Machine-learning estimates, not calculations

Compound; Space group; System; Theory; Result
alpha-Al2O3; R-3c; B_Al-K_Al pair; ML-predicted HSE06; fixed-charge binding energy for B_Al(+1) + K_Al(+1) → B_Al–K_Al(+2) 1.42 eV
4H-SiC; P63mc; complex of a germanium atom occupying a silicon site and palladium on the silicon site; ML-HSE06; binding energy (attraction positive) for Ge_Si(0) + Pd_Si(0) → Ge_Si–Pd_Si(0) -0.02 eV
baddeleyite-type HfO2; -; one Si atom in place of a host O atom immediately neighbouring the Be interstitial; estimated HSE06; binding energy of the pair in charge state -2 0.88 eV
α-quartz SiO2; -; Cu_i defect next to As on the O sublattice; estimated HSE06; binding energy at E_F = the valence band's top -1.67 eV
wurtzite ZnO; -; Y-on-Zn substitution immediately neighbouring one Fe atom in place of a host Zn atom; ML-estimated HSE06; binding energy (positive if they attract) (Fermi level at mid-gap) -0.34 eV
h-BN; P63/mmc; nearest-neighbor pair of an extra, interstitial nickel atom and lanthanum on the boron site; ML-predicted HSE06; complex binding energy, La_B(0) + Ni_i(+1) → La_B–Ni_i(+1) 1.31 eV
diamond cubic Si; -; Bi_Si-Cl_i complex; estimated HSE06; binding energy evaluated at mid-gap -0.37 eV
wurtzite AlN; P63mc; Mn_Al-Sc_Al pair; surrogate HSE06; binding energy evaluated at the conduction band's bottom 0.07 eV
zinc-blende GaP; -; Ta substituting for Ga beside N at a P site; ML-predicted HSE06; charge-neutral pair binding energy 0.51 eV
wurtzite BeO; -; first-neighbour pair formed by Mg occupying one Be site and Nb substituting for Be; ML-predicted HSE06; charge-conserving binding energy for Mg_Be(0) + Nb_Be(+3) → Mg_Be–Nb_Be(+3) -0.04 eV
β-Si3N4; -; Al on Si's site next to interstitial C; surrogate HSE06; binding energy (positive if they attract) (Al_Si(-1) + C_i(-1) → Al_Si–C_i(-2)) -0.35 eV
monoclinic Ga2O3; -; nearest-neighbour pair of Cl substituting for O and a single Mn atom replacing Ga; surrogate HSE06; pair binding energy for a Fermi level at the host's own trapped hole's level -0.83 eV